Estimated by a model fitted to DFT

- tetragonal VNi3(001) on cubic ZnSe2(110): ML-predicted r²SCAN+rVV10 (remark: this method failed a lab check: work of separation) work of separation 2.99 J/m²
- Re(0001) in contact with AlN(10−10): ML-predicted r²SCAN+rVV10 (remark: this method failed its lab check) work of separation 2.82 J/m²
- cubic Yb(100) on cubic ZrRh3(110): ML-predicted r²SCAN+rVV10 work of separation 3.35 J/m²
- Pm-3m ScRh3(110) on Fm-3m Be2C(111): ML-predicted r²SCAN+rVV10 (remark: this method failed a lab check: work of separation) work of separation 2.8 J/m²
- I4/mmm Pt2Si(101) on F-43m InP(110): ML-predicted r²SCAN+rVV10 (remark: this method failed a lab check: work of separation) work of separation 1.58 J/m²
- monoclinic Pd7Se2(10-1) on orthorhombic Pd7Se4(010): ML-predicted r²SCAN+rVV10 work of separation 2.34 J/m²
- L12 ScRh3(110) on monoclinic Y2Si2O7(110): ML-predicted r²SCAN+rVV10 (remark: this method failed a lab check: work of separation) work of separation 1.31 J/m²
- P-31m Ta2N(10-10) on Pm-3m TmTl(110): ML-predicted r²SCAN+rVV10 work of separation 3.03 J/m²
- P63/mmc Os(10-10) on I41md NbAs(001): ML-predicted r²SCAN+rVV10 work of separation 5.41 J/m²
- hexagonal WS2(0001) on cubic CdF2(111): ML-predicted r²SCAN+rVV10 work of separation 0.27 J/m²
- cubic K2Se(110) on hexagonal CdSe(11-20): ML-predicted r²SCAN+rVV10 work of separation 0.46 J/m²
- fcc Co(100) on monoclinic CuAl(001): ML-predicted r²SCAN+rVV10 work of separation 3.49 J/m²